Surrogate-model predictions

P63/mmc ScTe(10-10) on Immm V3B4(110) by ML-predicted r2SCAN+rVV10 -> work of separation 1.44 J/m²
Na(110) on ScPO$_{4}$(100) by ML-predicted r2SCAN+rVV10 (remark: this method failed a lab check: a work of adhesion's change between two substrates) -> work of separation 0.65 J/m²
film of Pd(100) (Fm-3m) on Y$_{3}$Ge$_{5}$(001) (Fdd2) by ML-predicted r2SCAN+rVV10 -> work of separation 4.52 J/m²
film of Mo$_{2}$N(001) (I4$_{1}$/amd) on ThRh$_{3}$(110) (Pm-3m) by ML-predicted r2SCAN+rVV10 -> work of separation 3.94 J/m²
film of Hf(10-11) (P6$_{3}$/mmc) on As(0001) (R-3m) by ML-predicted r2SCAN+rVV10 -> work of separation 2.38 J/m²
film of HfSe$_{2}$(0001) (P-3m1) on BaAgP(0001) (P6$_{3}$/mmc) by ML-predicted r2SCAN+rVV10 -> work of separation 0.61 J/m²
film of ScSe(100) (Fm-3m) on Y$_{3}$Ge$_{5}$(010) (Fdd2) by ML-predicted r2SCAN+rVV10 -> work of separation 0.97 J/m²
I4/mcm CoSn2(110) on P63mc CdBr2(0001) [4H polytype] by ML-predicted r2SCAN+rVV10 (remark: this method failed a lab check: work of separation) -> work of separation 0.27 J/m²
Pm-3m TiRe(100) on Fm-3m CaTe(100) by ML-predicted r2SCAN+rVV10 (remark: this method failed a lab check: work of separation) -> work of separation 1.9 J/m²
film of Cu$_{3}$TaTe$_{4}$(100) (P-43m) on SiSe$_{2}$(110) (Ibam) by ML-predicted r2SCAN+rVV10 -> work of separation 0.34 J/m²
film of Pd$_{5}$B$_{2}$(100) (C2/c) on Ga$_{2}$O$_{3}$(01-12) (R-3c) by ML-predicted r2SCAN+rVV10 (remark: this method failed a lab check: work of separation) -> work of separation 1.79 J/m²
film of TaTe$_{2}$(20-1) (C2/m) on Cs$_{2}$ZrCl$_{6}$(111) (Fm-3m) by ML-predicted r2SCAN+rVV10 (remark: this method failed a lab check: work of separation) -> work of separation 0.26 J/m²